ML-r²SCAN predicts that Nd<sub>2</sub>AlBr<sub>7</sub> (space group No. 176) has a density of states effective mass of holes of 7.7 m0.
ML-r2SCAN+rVV10 gives Ba<sub>2</sub>AtBrF<sub>2</sub> (space group No. 2) a density of states effective mass of holes of 4.3 m0.
ML-r2SCAN+U predicts that BaMgCo<sub>2</sub>F<sub>8</sub> (space group No. 10) has a density of states effective mass of holes of 19.9 m0.
ML-r²SCAN gives Zn<sub>2</sub>Ge<sub>3</sub>O<sub>8</sub> (space group No. 12) a density of states effective mass of holes of 5.6 m0.
ML-r²SCAN gives SrCdPH (space group No. 186) a density of states effective mass of holes of 1.20 m0.
ML-r2SCAN+rVV10 predicts that C<sub>8</sub>H<sub>20</sub>Ga<sub>2</sub>O<sub>2</sub> (space group No. 2) has a density of states effective mass of holes of 8.3 m0.
ML-r²SCAN predicts that Y<sub>2</sub>In<sub>6</sub>B<sub>15</sub>SbSe<sub>28</sub> (space group No. 22) has a density of states effective mass of holes of 1.87 m0.
ML-r²SCAN gives Na2WPuO6 (space group Fm-3m) a density of states effective mass of holes of 4.6 m0.
ML-r²SCAN predicts that RbAgTiF6 (space group P42nm) has a density of states effective mass of holes of 19.7 m0.
ML-r2SCAN+rVV10 gives CaNpBr<sub>6</sub> (space group No. 148) a density of states effective mass of holes of 8.6 m0.
ML-r2SCAN+U predicts that Ba<sub>2</sub>Co<sub>2</sub>CuFeO<sub>6</sub> (space group No. 30) has a density of states effective mass of holes of 5.0 m0.
ML-r2SCAN+U gives Co<sub>2</sub>(AsO<sub>4</sub>)F (space group No. 11) a density of states effective mass of holes of 11.8 m0.
ML-r²SCAN gives BaPaVO<sub>5</sub> (space group No. 15) a density of states effective mass of holes of 7.9 m0.
ML-r2SCAN+rVV10 gives K<sub>3</sub>GeTe<sub>3</sub> (space group No. 12) a density of states effective mass of holes of 1.92 m0.
ML-r²SCAN gives Li<sub>8</sub>GeO<sub>3</sub>N<sub>2</sub> (space group No. 14) a density of states effective mass of holes of 5.5 m0.
ML-r2SCAN+U+rVV10 predicts that CrTiBr<sub>6</sub> (space group No. 163) has a density of states effective mass of holes of 7.7 m0.
ML-r²SCAN gives MgGeSiO<sub>5</sub> (space group No. 15) a density of states effective mass of holes of 5.0 m0.
ML-r²SCAN gives Tl<sub>2</sub>MoTi<sub>2</sub>Se<sub>6</sub> (space group No. 2) a density of states effective mass of holes of 2.32 m0.
ML-r²SCAN gives CdTiTeO<sub>6</sub> (space group No. 163) a density of states effective mass of holes of 9.3 m0.
ML-r²SCAN predicts that LaNaW<sub>2</sub>O<sub>8</sub> (space group No. 2) has a density of states effective mass of holes of 7.1 m0.
ML-r2SCAN+rVV10 gives C<sub>11</sub>H<sub>10</sub>Cu<sub>2</sub>O<sub>6</sub> (space group No. 2) a density of states effective mass of holes of 10.3 m0.
ML-r²SCAN predicts that Ra<sub>3</sub>Sc<sub>4</sub>O<sub>9</sub> (space group No. 166) has a density of states effective mass of holes of 3.04 m0.
ML-r2SCAN+rVV10 predicts that C12H10O2S2 (space group P21/c) has a density of states effective mass of holes of 7.6 m0.
ML-r²SCAN predicts that SrGeF<sub>4</sub> (space group No. 38) has a density of states effective mass of holes of 4.3 m0.
ML-r²SCAN gives Ca9ZrAl6O20 (space group C2) a density of states effective mass of holes of 5.3 m0.
ML-r2SCAN+rVV10 predicts that C<sub>3</sub>H<sub>2</sub>Br<sub>6</sub>O<sub>2</sub> (space group No. 19) has a density of states effective mass of holes of 8.1 m0.
ML-r²SCAN gives Sr<sub>2</sub>InOsO<sub>6</sub> (space group No. 12) a density of states effective mass of holes of 3.71 m0.
ML-r2SCAN+rVV10 gives ScY3S6 (space group P21/m) a density of states effective mass of holes of 0.94 m0.
ML-r2SCAN+rVV10 predicts that KLaSe<sub>4</sub> (space group No. 125) has a density of states effective mass of holes of 1.25 m0.
ML-r2SCAN+rVV10 predicts that C16H14CaO7 (space group P-1) has a density of states effective mass of holes of 10.0 m0.
ML-r²SCAN gives Ba<sub>3</sub>Er<sub>2</sub>O<sub>5</sub>Br<sub>2</sub> (space group No. 139) a density of states effective mass of holes of 4.0 m0.
ML-r²SCAN gives Sn<sub>5</sub>O<sub>2</sub>(VO<sub>4</sub>)<sub>2</sub> (space group No. 2) a density of states effective mass of holes of 2.97 m0.